Estimates, from a fitted model

For each compound: ML-estimated work function [electron volts]; ML-estimated volume per atom [Å³]; ML-estimated modulus of compression [GPa]
BaGeN2 = 3.92, 16.3, 102
Ga0.75Al0.25P = 5.07, 20, 87
MnPdO2 = 4.82, 11.8, 153
B3As = 5.34, 11.0, 122
AgS3 = 5.33, 22, 22.8
GeH5N2SnBr3 = 4.88, 18.4, 12.7
Sb11Ni2 = 4.62, 25, 61
Rb3N = 1.96, 44, 10.1
Ga7Te3 = 4.48, 25, 40.2
Ta3Al = 4.25, 17.4, 202
La0.5Pr0.5 (P63/mmc) = 3.07, 36, 29.1
PtC = 5.45, 11.7, 234
Sr6C5 = 2.10, 25, 39.1
Zn3PN = 4.73, 14.1, 108
CH5N2GaBr3 = 5.02, 16.7, 10.9